Machine-learning estimates, not calculations

* zinc-blende GaAs, nearest-neighbour pair of the V_As defect and a single Li interstitial: estimated HSE06 (remark: shallow levels aren't counted) ε(+2/0) measured down from the conduction band edge 0.83 eV
* diamond cubic Si in Fd-3m, nearest-neighbour configuration of the Ag-on-Si substitution and Te at a site normally held by Si: ML-estimated HSE06 (remark: shallow levels aren't counted) thermodynamic +1/0 level above the valence band 0.41 eV
* crystalline InGaZnO4, with Ga and Zn ordered in rows, substitutional Hf on the Ga sublattice beside Ca replacing a Zn atom: ML-HSE06 E_B (neutral) 0.13 eV
* baddeleyite (ZrO2), first-neighbour pair formed by Sn occupying one Zr site and W occupying one Zr site: estimated HSE06 neutral-state association energy 0.09 eV
* polar orthorhombic HfO2, P at a site normally held by Hf adjacent to the Ag-on-Hf substitution: ML-HSE06 (remark: shallow levels aren't counted) location of ε(+1/0) above the valence band edge 0.78 eV
* germanium, Sb_i, q = 0: estimated HSE06 rate-limiting migration barrier 0.76 eV
* rhombohedral LiTaO3, Co interstitial [+2]: surrogate HSE06 kinetic barrier to long-range diffusion 1.9 eV
* β-Ga2O3, single Cr interstitial and substitutional Cl on the O site side by side: ML-estimated HSE06 binding energy of the complex formed via Cl_O(+1) + Cr_i(+3) → Cl_O–Cr_i(+4) -1.24 eV
* zinc-blende SiGe, first-neighbour pair formed by Be substituting for Si and a single Be atom replacing Ge, an ordered alloy: estimated HSE06 neutral binding energy -0.61 eV
* 4H-SiC, mobile interstitial N in charge state +1: ML-predicted HSE06 migration barrier 2.65 eV
* Hf0.5Zr0.5O2 in hafnia's polar orthorhombic form, with Hf and Zr in alternate (001) planes, Sc substituting for Zr adjacent to a single Ca atom replacing Hf: ML-estimated HSE06 (remark: shallow levels aren't counted) -1/-3 level below the conduction band minimum 4.09 eV
* wurtzite GaN, complex of Mn substituting for Ga and P at a N site: ML-estimated HSE06 energy released by the reaction Mn_Ga(0) + P_N(0) → Mn_Ga–P_N(0) 0.64 eV
* sphalerite ZnTe, one H atom in an interstitial position adjacent to a single Sc atom replacing Zn: ML-HSE06 (remark: shallow levels aren't counted) position of the +2/0 level above the VBM 0.69 eV
* TiO2 in P42/mnm, migration of interstitial Fe, rutile, charge +3: ML-predicted r2SCAN kinetic barrier to long-range diffusion 1.25 eV
* ZnO in P63mc, C migration by the interstitial mechanism, wurtzite, charge -2: estimated r2SCAN migration barrier 1.4 eV
* GeO2, Mo atom at an interstitial site, q = +3, α-quartz: estimated HSE06 migration barrier 0.98 eV
* GaSb in F-43m, La(Ga) diffusing via V(Ga), q = -1, zinc-blende: surrogate r2SCAN energy barrier for diffusion (excluding formation) 2.17 eV
* c-In2O3, single N interstitial with a single F atom replacing O as its nearest neighbour: ML-predicted HSE06 (remark: shallow levels aren't counted) +2/0 thermodynamic level (from VBM) 1.53 eV
* tetragonal SrTiO3, C substituting for Sr paired with a W_Ti substitution: ML-estimated HSE06 fixed-charge binding energy (q = -1) 0.85 eV
* quartz (SiO2) in P3221, Al on Si's site next to N on O's site: surrogate HSE06 defect-pair binding energy for Al_Si(+1) + N_O(+1) + h⁺ → Al_Si–N_O(+3) 3.19 eV
* α-Al₂O₃ in R-3c, Al vacancy complexed with a vanadium interstitial: surrogate HSE06 (remark: shallow levels aren't counted) ε(2-/3-) − Ev 7.91 eV
* 2H-WSe2 in P63/mmc, nearest-neighbour configuration of the N_Se substitutional defect and F occupying one Se site: estimated HSE06 neutral binding energy 1.29 eV
* wurtzite AlN, Fe-on-Al substitution next to the Fe_i defect: ML-predicted HSE06 binding energy evaluated at the valence band's top -0.25 eV
* C in Fd-3m, Be on C's site next to Ga on C's site: estimated HSE06 (remark: shallow levels aren't counted) +1/0 level, VBM-referenced 0.38 eV
* 2H-MoS2, chlorine atom at an interstitial site beside niobium on the molybdenum site: ML-estimated HSE06 (remark: shallow levels aren't counted) transition level above valence band (0/-1) 1.28 eV
* CuAu-type InGaAs2, extra In atom between lattice sites next to Sc on the In sublattice, an ordered alloy: estimated HSE06 binding energy (positive if they attract) (Fermi level at the valence band's top) 0.38 eV
* Ni, Cd(Ni) diffusing via V(Ni), fcc: ML-estimated r2SCAN diffusion barrier 1.34 eV
* rutile SnO2 in P42/mnm, substitutional Ti on the Sn site next to the As-on-O substitution: surrogate HSE06 complex binding energy for total charge +3 1.13 eV
* periclase (MgO), tin replacing a magnesium atom beside a Ni_Mg substitution: ML-predicted HSE06 (remark: shallow levels aren't counted) E_C − ε(+3/+2) 6.11 eV
* SnO in P4/nmm, Mo_int in charge state +3, tetragonal: ML-predicted r2SCAN migration barrier 1.18 eV